Output of a DFT surrogate for real and hypothetical materials

When melt-quenched amorphous Ge$_5$Sb$_{40}$Te$_{55}$ is calculated with ML-r2SCAN+rVV10 (remark: a learned potential made the glass), the Young's modulus E is 21.0 GPa. We ran ML-r2SCAN+rVV10 on amorphous Lu92Hf8 oxide (remark: a learned potential made the glass) and found that its Young's modulus E is 123 GPa. When amorphous Ge49Fe28W13In10 oxide is calculated with ML-r2SCAN+rVV10 (remark: a learned potential made the glass), the Young's modulus E is 56 GPa. When a-Nb$_{0.6}$B$_{0.3}$Zr$_{0.1}$ is calculated with ML-r2SCAN meta-GGA (remark: a learned potential made the glass; the modulus is about 15% above a fully relaxed glass's), the Young's modulus E is 169 GPa. When a-La$_{45}$Ni$_{55}$ is calculated with ML-r2SCAN meta-GGA (remark: a learned potential made the glass; the modulus is about 15% above a fully relaxed glass's), the Young's modulus E is 39.9 GPa. We ran ML-r2SCAN+rVV10 on amorphous La92Lu8 oxide (remark: a learned potential made the glass) and found that its Young's modulus E is 77 GPa. When a-La$_{33}$Si$_{11}$Ti$_{56}$ is calculated with ML-r2SCAN meta-GGA (remark: a learned potential made the glass; the modulus is about 15% above a fully relaxed glass's), the Young's modulus E is 51.7 GPa. When melt-quenched amorphous Ba$_{22}$S$_{43}$Te$_{35}$ is calculated with ML-r2SCAN+rVV10 (remark: a learned potential made the glass), the Young's modulus E is 22.8 GPa.